Estimates from a network trained on simulations (not calculations):

With ML-r²SCAN, we obtain for rhombohedral Ni2WO3F4 (space group R3m) a maximum longitudinal piezoelectric voltage coefficient g33* of 113 mV m/N. With ML-r2SCAN+rVV10 and r2SCAN, we obtain for Ba3Al12S2O21 (space group P-4) a maximum longitudinal piezoelectric voltage coefficient g33* of 68 mV m/N. Calculations on tetragonal Cd4TeSe2S (space group I-42m) with ML-r2SCAN+rVV10 and r2SCAN yield a maximum longitudinal piezoelectric voltage coefficient g33* of 57 mV m/N. Calculations on monoclinic MgCdS2 (space group Cm) with ML-r²SCAN yield a maximum longitudinal piezoelectric voltage coefficient g33* of 94 mV m/N. With ML-r2SCAN+rVV10 and r2SCAN, we obtain for tetragonal Li2HgSnSe4 (space group I-4) a maximum longitudinal piezoelectric voltage coefficient g33* of 69 mV m/N. Calculations on tetragonal Co2ZnSiTe4 (space group I-42m) with ML-r2SCAN+rVV10 and r2SCAN yield a maximum longitudinal piezoelectric voltage coefficient g33* of 13 mV m/N. Calculations on SrAg2SiTe2S2 (space group C2) with ML-r2SCAN+rVV10 and r2SCAN yield a maximum longitudinal piezoelectric voltage coefficient g33* of 175 mV m/N. Calculations on Ag2Ta4O11 (space group Cc) with ML-r²SCAN yield a maximum longitudinal piezoelectric voltage coefficient g33* of 33 mV m/N. With ML-r²SCAN, we obtain for triclinic Ca15Zn4GeO20 (space group P1) a maximum longitudinal piezoelectric voltage coefficient g33* of 45 mV m/N. With ML-r²SCAN, we obtain for tetragonal Mg2AlGa3O8 (space group P4122) a maximum longitudinal piezoelectric voltage coefficient g33* of 0 mV m/N. With ML-r²SCAN, we obtain for tetragonal SnSrS2 (space group I-42d) a maximum longitudinal piezoelectric voltage coefficient g33* of 165 mV m/N. With ML-r²SCAN, we obtain for half-Heusler TaPtGa a maximum longitudinal piezoelectric voltage coefficient g33* of 5 mV m/N. Calculations on Li3InP2 (space group I-42d) with ML-r²SCAN yield a maximum longitudinal piezoelectric voltage coefficient g33* of 12 mV m/N. Calculations on tetragonal YPuO4 (space group I4122) with ML-r2SCAN+U and HSE06 yield a maximum longitudinal piezoelectric voltage coefficient g33* of 1 mV m/N. With ML-r²SCAN, we obtain for monoclinic Cu2CdGeTeS3 (space group Cm) a maximum longitudinal piezoelectric voltage coefficient g33* of 29 mV m/N. With ML-r2SCAN+U and HSE06, we obtain for CaThF6 (space group P321) a maximum longitudinal piezoelectric voltage coefficient g33* of 69 mV m/N. Calculations on BaLaGa3O7 (space group Cmm2) with ML-r²SCAN yield a maximum longitudinal piezoelectric voltage coefficient g33* of 59 mV m/N. Calculations on orthorhombic BiMoO4 (space group Pnc2) with ML-r2SCAN+U and HSE06 yield a maximum longitudinal piezoelectric voltage coefficient g33* of 69 mV m/N. With ML-r2SCAN+rVV10 and r2SCAN, we obtain for rhombohedral BeZnO2 (space group R3m) a maximum longitudinal piezoelectric voltage coefficient g33* of 53 mV m/N. Calculations on monoclinic Ca3Sn2Ge2As3P5 (space group C2) with ML-r²SCAN yield a maximum longitudinal piezoelectric voltage coefficient g33* of 67 mV m/N. With ML-r2SCAN+rVV10 and r2SCAN, we obtain for Cd(SH)Br (space group Pna21) a maximum longitudinal piezoelectric voltage coefficient g33* of 137 mV m/N. Calculations on monoclinic Zr3Be3H8I2N8 (space group P2) with ML-r²SCAN yield a maximum longitudinal piezoelectric voltage coefficient g33* of 43 mV m/N. With ML-r²SCAN, we obtain for Na4MgBi2Se6 (space group C2) a maximum longitudinal piezoelectric voltage coefficient g33* of 35 mV m/N. Calculations on BeMgSn2As4 (space group I-42m) with ML-r²SCAN yield a maximum longitudinal piezoelectric voltage coefficient g33* of 4 mV m/N. With ML-r²SCAN, we obtain for triclinic Li2Mo3Se4 (space group P1) a maximum longitudinal piezoelectric voltage coefficient g33* of 40 mV m/N. Calculations on rhombohedral Ac3Y2Fe5O15 (space group R3) with ML-r2SCAN+U and HSE06 yield a maximum longitudinal piezoelectric voltage coefficient g33* of 19 mV m/N. With ML-r2SCAN+rVV10 and r2SCAN, we obtain for Mg4TeSe2O (space group I-42m) a maximum longitudinal piezoelectric voltage coefficient g33* of 85 mV m/N. With ML-r²SCAN, we obtain for triclinic Cu6SbVS8 (space group P1) a maximum longitudinal piezoelectric voltage coefficient g33* of 15 mV m/N. Calculations on monoclinic InGaTe3 (space group Cc) with ML-r2SCAN+rVV10 and r2SCAN yield a maximum longitudinal piezoelectric voltage coefficient g33* of 45 mV m/N. With ML-r²SCAN, we obtain for tetragonal BeZnGe2As4 (space group I-4) a maximum longitudinal piezoelectric voltage coefficient g33* of 11 mV m/N. With ML-r²SCAN, we obtain for Ba2CoO3 (space group Cmc21) a maximum longitudinal piezoelectric voltage coefficient g33* of 91 mV m/N. Calculations on orthorhombic Ag2SiS3 (space group Cmc21) with ML-r²SCAN yield a maximum longitudinal piezoelectric voltage coefficient g33* of 90 mV m/N.